Machine-learning estimates, not calculations

formula  theory  remark  work of separation [J/m²]
CuAlTe2(110)/Cs2O(0001) interface  estimated r2SCAN+rVV10  -  0.3
Fm-3m TiN(100) on P63/mmc V2GaC(0001)  estimated r2SCAN+rVV10  -  3.1
Mo3Ge(111)/TiO(20-1) interface  estimated r2SCAN+rVV10  -  3
hexagonal NbN(10-10)/Fe(100) interface  estimated r2SCAN+rVV10  -  4
KSmS2(10-14)/Nd2O2Te(103) interface  estimated r2SCAN+rVV10  -  0.9
Sb(0001) bonded to Ta2C(01−12) (anti-CdI2 structure)  estimated r2SCAN+rVV10  this method has passed no lab check, and failed one on pairs that react  2.3
Fm-3m Au(100) on I41md TaP(001)  estimated r2SCAN+rVV10  -  3.8
Zr5Si3(0001)/Pd3Te2(021) interface  estimated r2SCAN+rVV10  -  3.8